Estimates, from a fitted model

For each compound: ML-estimated Debye characteristic temperature [K]; ML-estimated polycrystalline shear modulus [GPa]; ML-estimated modulus of compression [gigapascals]; ML-estimated modulus of elasticity [gigapascals]
SmMo2CSi2 410, 90, 166, 240
CaIn2Ni2As6 260, 35, 81, 92
NaSn2O2 250, 19, 32.1, 46.2
YSn1.6Mg0.4Cu9 340, 54, 109, 143
Pt5PB2 220, 53, 237, 142
Nb4GaSe9 250, 35, 79, 89
Ca3Sn2S7 270, 19, 42.8, 50.1
Co3OsC4 520, 120, 292, 317
ScPt2 290, 90, 200, 227
Ca3O6Sc2 560, 67, 121, 173
Ga2BPt3 250, 57, 201, 155
Yb3Sb4Pt3 200, 35, 109, 96
Nd2Zn5Al 300, 41, 72, 105
Ir0.17Os0.83 460, 260, 392, 641
Cr0.89Ru0.11 540, 110, 196, 276
LiPr2TaO6 390, 61, 111, 150